Compound, Method, Unrelaxed work of separation [J/m²]
ML GaTe contacted by Ni(100), ML-r²SCAN+rVV10, 1.4
ML ZrSe3 contacted by V(110), ML-r²SCAN+rVV10, 4.6
monolayer phosphorene on VS2, ML-r²SCAN+rVV10, 0.3
monolayer Bi2Se3 on Cd(10-10), ML-r²SCAN+rVV10, 0.5
ML PtS2 contacted by TiC(100), ML-r²SCAN+rVV10, 0.7
ML MoS2 contacted by Ru(0001), ML-r²SCAN+rVV10, 1.7
ML ZrSe3 contacted by IrO2(110), ML-r²SCAN+rVV10, 1.1
ML ZrNCl contacted by Cu(100), ML-r²SCAN+rVV10, 0.4
ML WSi2N4 contacted by Pd(110), ML-r²SCAN+rVV10, 0.8
ML SnSe contacted by Co(10-10), ML-r²SCAN+rVV10, 2.6
ML SnO contacted by Mo(100), ML-r²SCAN+rVV10, 2.4
ML WSe2 contacted by TiSe2, ML-r²SCAN+rVV10, 0.3
ML PtSe2 contacted by Co(10-10), ML-r²SCAN+rVV10, 1.6
monolayer WSi2N4 on Ru(10-10), ML-r²SCAN+rVV10, 0.6
monolayer GeSe on Au(110), ML-r²SCAN+rVV10, 1.1
ML PdS2 contacted by CoSi2(111), ML-r²SCAN+rVV10, 1.1
ML Bi2Se3 contacted by Nb2CS2, ML-r²SCAN+rVV10, 0.3
ML GaS contacted by Tl(10-10), ML-r²SCAN+rVV10, 0.3
ML SnS2 contacted by Tl(0001), ML-r²SCAN+rVV10, 0.6
ML ZrSe2 contacted by PtTe, ML-r²SCAN+rVV10, 0.3
monolayer GaTe on CoSi2(111), ML-r²SCAN+rVV10, 0.3
ML α-In2Se3 (tetrahedral In down) contacted by TiN(100), ML-r²SCAN+rVV10, 0.6
monolayer MoSSe (S side down) on TiS2, ML-r²SCAN+rVV10, 0.3
ML PdSe2 contacted by Ti(10-11), ML-r²SCAN+rVV10, 6.4